ML estimates for possibly hypothetical materials (not first-principles results).

formula, method, remark, result
amorphous Si67La33 oxynitride with 13% N, ML-hybrid DFT (HSE06), a learned potential made the glass, estimated Eg including tail states 4.85 eV
a-Ga8Si4Sb55S33, ML-r2SCAN+D3, a learned potential made the glass, estimated electronic gap not counting tail states 1.23 eV
amorphous Si69Y18Sc13 oxide, ML-DFT (r2SCAN), a learned potential made the glass, estimated Eg including tail states 4.60 eV
a-Si41Sb20Te33Se6, ML-r2SCAN+D3, a learned potential made the glass, estimated electronic gap not counting tail states 1.20 eV
a-Ge15Si4Te81, ML-hybrid DFT (HSE06), a learned potential made the glass, estimated electronic gap not counting tail states 1.28 eV
a-Si6As9Se85, ML-hybrid DFT (HSE06), a learned potential made the glass, estimated electronic gap not counting tail states 2.27 eV
amorphous 49.2Al2O3·38.7CaO·12.1Ta2O5, ML-hybrid DFT (HSE06), a learned potential made the glass, estimated Eg including tail states 5.23 eV
amorphous 29.3Al2O3·49.6SiO2·21.1La2O3, ML-DFT (r2SCAN), a learned potential made the glass, estimated Eg including tail states 4.36 eV